Values estimated by a neural network for real and hypothetical materials (not simulated directly):

## Hf2ZrGe2 (Cmmm), (311) surface
ML-RPBE results
RPBE adsorption energy of H: -1.08 eV

## Pt3Sn(111) on NbB(111) (CrB structure)
ML-r²SCAN+rVV10 results
remark: this method failed a lab check
interfacial work of separation: 3.84 J m⁻²

## YPd8Cu4 (I4/mmm, #139), (210) face
ML-DFT (r2SCAN) results
surface energy: 1.62 J m⁻²

## Mg3HfO5 (I-42m, #121), diffusion of interstitial magnesium, ion charge: 3, path: the easiest
ML-HSE06 on a learned potential's paths results
E_mig: 1.09 eV